Machine-learning estimates, not calculations

| compound | symmetry | case | theory | result |
|---|---|---|---|---|
| baddeleyite-type HfO2 | - | Y replacing a Hf atom next to an O interstitial | ML-HSE06 | binding energy (positive if they attract) (between neutral defects) 1.08 eV |
| beta-Si3N4 | P63/m | Re on Si's site next to interstitial H | ML-estimated HSE06 | fixed-charge binding energy for Re_Si(0) + H_i(+1) → Re_Si–H_i(+1) 0.49 eV |
| monoclinic ZrO2 | - | chromium atom at an interstitial site beside carbon replacing an oxygen atom | ML-estimated HSE06 | fixed-charge binding energy for C_O(0) + Cr_i(+1) → C_O–Cr_i(+1) 1.97 eV |
| 2H-MoS2 | P63/mmc | Be_Mo-Sc_Mo complex | ML-HSE06 | binding energy (Fermi level at the conduction band's bottom) -1.4 eV |
| wurtzite ZnO | - | Cu at a site normally held by Zn paired with Zr occupying one Zn site at nearest-neighbour distance | ML-estimated HSE06 | binding energy of the complex formed via Cu_Zn(0) + Zr_Zn(+2) + e⁻ → Cu_Zn–Zr_Zn(+1) 0.83 eV |
| zinc-blende InP | - | As substituting for In paired with La substituting for In | surrogate HSE06 | binding energy (attraction positive) for As_In(0) + La_In(0) → As_In–La_In(0) 0.34 eV |
| wurtzite GaN | - | one Zr atom in place of a host Ga atom with a single Cl atom replacing N as its nearest neighbour | ML-estimated HSE06 | neutral-state association energy 0.24 eV |
| 2H-WS2 | - | complex of a C_S substitution and silicon on the tungsten site | ML-predicted HSE06 | fixed-charge binding energy (q = -1) 0.5 eV |
| β-Ga2O3 | C2/m | As on O's site next to Be on Ga's site | ML-estimated HSE06 | binding energy of the complex formed via As_O(0) + Be_Ga(-1) → As_O–Be_Ga(-1) 0.45 eV |
| zinc-blende ZnTe | - | F on Te's site next to interstitial H | estimated HSE06 | binding energy for E_F pinned at the valence band's top 0.49 eV |
| α-Al2O3 | - | Sn on Al's site next to Sr on Al's site | ML-estimated HSE06 | Fermi-level-dependent binding energy at the conduction band's bottom -0.09 eV |
| α-quartz SiO2 | - | Hf on Si's site next to Si on O's site | ML-predicted HSE06 | energy lowering upon pairing, Hf_Si(0) + Si_O(-2) → Hf_Si–Si_O(-2) 1.01 eV |
| germanium | - | nearest-neighbour configuration of interstitial Mn and an interstitial Li atom | ML-predicted HSE06 | stabilization energy of the pair in Li_i(+1) + Mn_i(0) → Li_i–Mn_i(+1) 0.3 eV |
| silicon | - | As in place of one Si atom next to Be on the Si site | surrogate HSE06 | binding energy for E_F pinned at mid-gap 1.12 eV |
| zinc-blende CdTe | F-43m | In_Cd-O_Te complex | ML-predicted HSE06 | neutral complex dissociation energy 0.08 eV |
| rhombohedral LaAlO3 | R-3c | interstitial La as a nearest neighbour of the Na-on-Al substitution | ML-HSE06 | pair binding energy (Na_Al(-2) + La_i(+1) → Na_Al–La_i(-1)) 0.97 eV |
| zircon, ZrSiO4 | - | Ge at a site normally held by Si and Zn on the Si sublattice on neighbouring sites | estimated HSE06 | binding energy (positive if they attract) (Fermi level at the valence band's top) 0.01 eV |
| 4H-SiC | P63mc | vanadium (V, which isn't a vacancy) on Si's site next to interstitial Ni | surrogate hybrid DFT (HSE06) | binding energy for EF at the VBM (positive means attraction) -0.03 eV |
| zinc-blende ZnS | - | B on Zn's site next to Ga on Zn's site | ML-estimated HSE06 | binding energy evaluated at the valence band's top -0.25 eV |
| wurtzite AlN | P63mc | nearest-neighbor pair of Sn at an Al site and Sc in place of one Al atom | estimated HSE06 | binding energy (positive if they attract) (Fermi level at the conduction band's bottom) 0.31 eV |
| rutile TiO2 | - | Fe_Ti substitution paired with S replacing an O atom | ML-estimated HSE06 | fixed-charge binding energy for Fe_Ti(-1) + S_O(0) → Fe_Ti–S_O(-1) 0.25 eV |
| rutile GeO2 | P42/mnm | O_Ge substitutional defect as a nearest neighbour of one Na atom in an interstitial position | estimated HSE06 | association energy for O_Ge(-2) + Na_i(+1) → O_Ge–Na_i(-1) 2.12 eV |
| zinc-blende GaAs | - | Se_As substitution next to a missing As atom | ML-HSE06 | binding energy (positive if they attract) (between neutral defects) 1.3 eV |
| fluorite CaF2 | - | Te atom occupying a F site next to Te on the F site | ML-HSE06 | binding energy with pair and constituents neutral 2.4 eV |
| cuprite Cu2O | - | Cu monovacancy directly beside N at a site normally held by O | ML-estimated HSE06 | equilibrium binding energy at the conduction band's bottom -0.88 eV |
| zinc-blende SiGe | - | O_i interstitial beside a K interstitial, an ordered alloy | ML-HSE06 | charge-conserving binding energy for K_i(+1) + O_i(0) → K_i–O_i(+1) 0.35 eV |
| cubic BN | - | Al_B-Sc_B pair | ML-HSE06 | binding energy, neutral complex from neutral partners -0.28 eV |
| InGaZnO4 | P2/m | W on the Zn sublattice as a nearest neighbour of the B-on-Ga substitution, an ordered alloy | ML-HSE06 | binding energy for E_F pinned at the valence band's top 0.16 eV |
| Hf0.5Zr0.5O2 in hafnia's polar orthorhombic form, with Hf and Zr in alternate (001) planes | - | nearest-neighbor pair of substitutional W on the Hf sublattice and B replacing a Hf atom | estimated HSE06 | binding energy with pair and constituents neutral 2.89 eV |
| bixbyite In2O3 | - | Ga replacing an In atom paired with a missing In atom | ML-predicted HSE06 | neutral-state association energy 0.35 eV |
| In0.5Ga0.5As, with In and Ga in alternate (001) planes (the real alloy is mostly random) | - | first-neighbour pair formed by Zn occupying one Ga site and a single O interstitial | ML-predicted HSE06 | pair binding energy for a Fermi level at the conduction band's bottom 0.01 eV |
| tetragonal SnO | - | complex of lutetium replacing a tin atom and interstitial sodium | ML-HSE06 | binding energy of the complex formed via Lu_Sn(-1) + Na_i(+1) → Lu_Sn–Na_i(0) 0.34 eV |